Machine-learning estimates, not calculations

An arsenic–nitrogen defect pair (As$_{\mathrm{Si}}$–N$_{\mathrm{i}}$) in zinc blende SiGe in F$\bar{4}$3m, no. 216 (ordered arrangement of the alloy atoms) was studied in surrogate HSE06 (remark: shallow levels aren't counted), where its transition level above valence band (+1/0) equals 0.13 eV.

A carbon–sodium defect pair (C$_{\mathrm{Zr}}$–Na$_{\mathrm{Zr}}$) in m-ZrO$_2$ was studied in ML-HSE06 (remark: shallow levels aren't counted), where its transition level above valence band (-1/-3) equals 1.88 eV.

Within surrogate HSE06, a selenium–sodium defect pair (Se$_{\mathrm{O}}$–Na$_{\mathrm{i}}$) in rutile SnO$_2$ in P4$_2$/mnm, no. 136 (remark: shallow levels aren't counted) is found to have a transition level above valence band (+5/+3) of 0.23 eV.

Pt on C's site next to Te on C's site in 4H-SiC in P63mc was studied in ML-HSE06 (remark: shallow levels aren't counted), where its transition level above valence band (+1/0) equals 2.05 eV.

A tungsten–lithium defect pair (W$_{\mathrm{Hf}}$–Li$_{\mathrm{i}}$) in HfZrO$_4$ in Pc, no. 7 (ordered arrangement of the alloy atoms) was studied in ML-HSE06 (remark: shallow levels aren't counted), where its transition level above valence band (-1/-2) equals 4.71 eV.

A nitrogen–niobium defect pair (N$_{\mathrm{O}}$–Nb$_{\mathrm{La}}$) in hexagonal La$_2$O$_3$ was studied in ML-HSE06 (remark: shallow levels aren't counted), where its transition level above valence band (-2/-3) equals 5.21 eV.

A silicon–iron defect pair (Si$_{\mathrm{O}}$–Fe$_{\mathrm{i}}$) in InGaZnO$_4$ in P2/m, no. 10 (ordered arrangement of the alloy atoms) was studied in ML-HSE06 (remark: shallow levels aren't counted), where its transition level above valence band (+1/0) equals 2.07 eV.

A strontium–hydrogen defect pair (Sr$_{\mathrm{Ga}}$–H$_{\mathrm{i}}$) in GaN was studied in estimated HSE06 (remark: shallow levels aren't counted), where its transition level above valence band (+1/0) equals 0.21 eV.

A sodium–niobium defect pair (Na$_{\mathrm{Ce}}$–Nb$_{\mathrm{Ce}}$) in ceria (CeO$_2$) in Fm$\bar{3}$m, no. 225 was studied in ML-estimated HSE06 (remark: shallow levels aren't counted), where its transition level above valence band (+1/0) equals 0.79 eV.

Within ML-estimated HSE06, a copper–tellurium defect pair (Cu$_{\mathrm{Al}}$–Te$_{\mathrm{As}}$) in AlAs (remark: shallow levels aren't counted) is found to have a transition level above valence band (+1/0) of 0.05 eV.

Within surrogate HSE06, a carbon–phosphorus defect pair (C$_{\mathrm{N}}$–P$_{\mathrm{N}}$) in c-BN (remark: shallow levels aren't counted) is found to have a transition level above valence band (+1/0) of 1.34 eV.

Al on Hf's site next to S on O's site in HfSiO4 in I41/amd was studied in estimated HSE06 (remark: shallow levels aren't counted), where its transition level above valence band (+3/+1) equals 1.48 eV.

Within ML-estimated HSE06, a boron–phosphorus defect pair (B$_{\mathrm{Hf}}$–P$_{\mathrm{O}}$) in monoclinic HfO$_2$ (remark: shallow levels aren't counted) is found to have a transition level above valence band (+2/-2) of 3.07 eV.

A substitutional K impurity at the Zn site paired with a substitutional Sb impurity at the Zn site in ZnTe was studied in ML-estimated HSE06 (remark: shallow levels aren't counted), where its transition level above valence band (0/-1) equals 1.56 eV.

A tellurium–titanium defect pair (Te$_{\mathrm{N}}$–Ti$_{\mathrm{Si}}$) in β-Si$_3$N$_4$ in P6$_3$/m, no. 176 was studied in ML-predicted HSE06 (remark: shallow levels aren't counted), where its transition level above valence band (+3/+2) equals 0.18 eV.

Interstitial Fe next to interstitial Fe in alpha-Al2O3 in R-3c was studied in ML-HSE06 (remark: shallow levels aren't counted), where its transition level above valence band (+1/0) equals 5.09 eV.

A magnesium–silicon defect pair (Mg$_{\mathrm{Al}}$–Si$_{\mathrm{N}}$) in AlN was studied in ML-estimated HSE06 (remark: shallow levels aren't counted), where its transition level above valence band (-1/-2) equals 3.43 eV.

A calcium–gallium defect pair (Ca$_{\mathrm{Ge}}$–Ga$_{\mathrm{Ge}}$) in rutile GeO$_2$ in P4$_2$/mnm, no. 136 was studied in ML-estimated HSE06 (remark: shallow levels aren't counted), where its transition level above valence band (0/-1) equals 0.77 eV.

A fluorine–yttrium defect pair (F$_{\mathrm{S}}$–Y$_{\mathrm{W}}$) in tungstenite (WS$_2$) in P6$_3$/mmc, no. 194 was studied in estimated HSE06 (remark: shallow levels aren't counted), where its transition level above valence band (-1/-2) equals 1.26 eV.

An arsenic–hafnium defect pair (As$_{\mathrm{O}}$–Hf$_{\mathrm{Si}}$) in low quartz (SiO$_2$) was studied in ML-predicted HSE06 (remark: shallow levels aren't counted), where its transition level above valence band (+2/+1) equals 1.59 eV.

Within ML-predicted HSE06, sodium on a lattice site neighboring interstitial vanadium in C in Fd$\bar{3}$m, no. 227 (remark: shallow levels aren't counted) is found to have a transition level above valence band (+2/+1) of 0.67 eV.

A copper–nickel defect pair (Cu$_{\mathrm{O}}$–Ni$_{\mathrm{Cu}}$) in cuprite (Cu$_2$O) was studied in estimated HSE06 (remark: shallow levels aren't counted), where its transition level above valence band (+1/0) equals 1.13 eV.

A chlorine–chromium defect pair (Cl$_{\mathrm{O}}$–Cr$_{\mathrm{i}}$) in Si$_2$N$_2$O in Cmc2$_1$, no. 36 was studied in ML-predicted HSE06 (remark: shallow levels aren't counted), where its transition level above valence band (0/-1) equals 4.53 eV.

A tin–chromium defect pair (Sn$_{\mathrm{In}}$–Cr$_{\mathrm{i}}$) in InP was studied in estimated HSE06 (remark: shallow levels aren't counted), where its transition level above valence band (+2/+1) equals 0.65 eV.